formula; theory; remark; result
a-Se-Ge-Si (17 at.% Ge and 15 at.% Si, balance Se); ML-r²SCAN+D3; a learned potential made the glass; estimated gap without tail states 1.89 eV
amorphous Si97Y3 oxynitride with 33% N; ML-HSE06; a learned potential made the glass; estimated gap with tail states 4.55 eV
amorphous magnesium aluminum silicon oxide (Mg₀.₃₈Al₀.₃₃Si₀.₂₉O₁.₄₅₅); ML-r2SCAN; a learned potential made the glass; estimated gap with tail states 4.11 eV
a-Se-Sb-S-Si (25 at.% Sb, 21 at.% S and 10 at.% Si, balance Se); ML-r²SCAN+D3; a learned potential made the glass; estimated gap without tail states 1.79 eV
a-GeYON (32.1 at.% Ge, 2.4 at.% Y, 60.9 at.% O and 4.6 at.% N); ML-HSE06; a learned potential made the glass; estimated gap with tail states 4.12 eV
amorphous Y55Sc27Ga18 oxide; ML-HSE06; a learned potential made the glass; estimated gap with tail states 4.85 eV
a-As-Te-Ga-Si (28 at.% Te, 12 at.% Ga and 9 at.% Si, balance As); ML-HSE06; a learned potential made the glass; estimated gap without tail states 1.59 eV
amorphous Si47Al38Sr9Ti6 oxynitride with 28% N; ML-HSE06; a learned potential made the glass; estimated gap with tail states 3.64 eV
amorphous Si41Mg34Al22Y3 oxide; ML-r2SCAN; a learned potential made the glass; estimated gap with tail states 4.30 eV
a-Te-Sb-As-Ge (33 at.% Sb, 13 at.% As and 13 at.% Ge, balance Te); ML-r²SCAN+D3; a learned potential made the glass; estimated gap without tail states 0.96 eV
amorphous La52Si31Ti17 oxide; ML-HSE06; a learned potential made the glass; estimated gap with tail states 4.97 eV
a-TiSiSrON (21.6 at.% Ti, 13.6 at.% Si, 1.5 at.% Sr, 46.2 at.% O and 17.1 at.% N); ML-r2SCAN; a learned potential made the glass; estimated gap with tail states 2.08 eV
amorphous Ge42Si16Sb7Se35; ML-HSE06; a learned potential made the glass; estimated gap without tail states 1.64 eV
a-SiAlON (28.6 at.% Si, 10.6 at.% Al, 36.5 at.% O and 24.3 at.% N); ML-r2SCAN; a learned potential made the glass; estimated gap with tail states 3.66 eV
amorphous Ge18Si4Te72Se6; ML-HSE06; a learned potential made the glass; estimated gap without tail states 1.35 eV
amorphous Sc46As30Y24 oxide; ML-r2SCAN; a learned potential made the glass; estimated gap with tail states 3.89 eV